Calculated results with some random noise added

wurtzite GaN, nearest-neighbor pair of Sn replacing a Ga atom and S in place of one N atom by approximate HSE06 => binding energy for E_F pinned at mid-gap -1.1 eV